In3NaAs2S2 (P-4m2, #115) by ML-r²SCAN+rVV10 => effective mass of holes in the a–b plane 0.47 m₀
In2HgSe2 (R-3m, #166) by ML-r²SCAN => effective mass of holes in the a–b plane 1.02 m₀
Ac2H4Se (R-3m, #166) by ML-r²SCAN => effective mass of holes in the a–b plane 0.62 m₀
Mg2Tl3F7 (I4/mmm, #139) by ML-r²SCAN => effective mass of holes in the a–b plane 0.96 m₀
KC2O3 (R-3m, #166) by ML-r²SCAN => effective mass of holes in the a–b plane 4.4 m₀
ZnHPO3 (P3, #143) by ML-r²SCAN => effective mass of holes in the a–b plane 6.2 m₀
Lu3LaF12 (R-3m, #166) by ML-r²SCAN+rVV10 => effective mass of holes in the a–b plane 6.2 m₀
AlAsO3 (P32) by ML-r²SCAN => effective mass of holes in the a–b plane 3.2 m₀
CrCuKCl6 (P312, #149) by ML-r²SCAN+U+rVV10 => effective mass of holes in the a–b plane 9.9 m₀
Zn2BiCsCl8 (R-3, #148) by ML-r²SCAN+rVV10 => effective mass of holes in the a–b plane 6.1 m₀
Mg2BaAs2 (P42/mnm, #136) by ML-r²SCAN+rVV10 => effective mass of holes in the a–b plane 0.78 m₀
Rb2AsOF5 (I4mm, #107) by ML-r²SCAN => effective mass of holes in the a–b plane 6.8 m₀